amorphous Se89Mg11 oxynitride with 5% N was studied in an ML model of a learned potential, where its specific mass equals 3.66 g cm⁻³.
monoclinic LiUGeO5 in C2/c, #15 was studied in ML-r2SCAN+U, where its conduction-band effective mass equals 3.5 m₀.
the cubic SrS(100)/rhombohedral LiRhO2(0001) heterojunction was studied in ML-r2SCAN+rVV10 with HSE06 band edges, where its valence band offset of SrS with respect to LiRhO2 equals 0.11 eV.
orthorhombic C4H10ClN in Pnma, #62 was studied in ML-HSE06, where its predicted energy band gap equals 6.90 eV.
Within ML-r2SCAN+rVV10, the (110) surface of Tl2AgCuI4 in I-42m is found to have an ionization potential (IP) of 5.20 eV.
A (10-10)-oriented surface of hexagonal Ge (germanium) in P63/mmc, #194 (from the bulk band edges) was studied in ML-HSE06, where its ionization potential (IP) equals 4.56 eV.
tetragonal KMg3 in P4/mmm, #123 was studied in ML-r2SCAN+rVV10, where its formation energy per atom equals 0.12 eV per atom.
Within ML-r2SCAN+rVV10, amorphous Ge0.94Te0.06 (remark: a learned potential made the glass) is found to have an E-modulus of 72 GPa.